# Learned estimates of DFT results for real and hypothetical materials (not calculations)

Calculations on the trigonal discandium carbide (0001)/tetragonal zinc fluoride (100) interface with ML-r²SCAN+rVV10 with HSE06 band edges (remark: this method failed a lab check) yield an electron Schottky barrier of 0.49 eV. With ML-hybrid DFT (HSE06), we obtain for SrCuAgSb2 [I-4m2, No. 119] an estimated band gap of 0.00 eV. Calculations on Os(0001) on AlPO4(10−12) (berlinite structure) with ML-r²SCAN+rVV10 with HSE06 band edges yield an electron Schottky barrier of 3.07 eV. With ML-DFT (r2SCAN), we obtain for non-crystalline Si30.8Y4.2O59.1N5.8 (remark: a learned potential made the glass) an energy of formation of -2.80 eV/atom.